Properties predicted by machine learning (not calculations).

Within an ML model of a dielectric-dependent hybrid+SOC, BiGaO3/KTaO3 on LaScO3(001) (remark: this method failed a lab check) is found to have a valence band lineup (BiGaO3 measured from KTaO3) of 0.73 eV.
amorphous Si70B22Ti8 oxynitride with 6% N was studied in ML-r²SCAN with HSE06's shift (remark: a learned potential made the glass; this method failed a lab check), where its estimated optical gap E_opt from Tauc extrapolation equals 4.72 eV.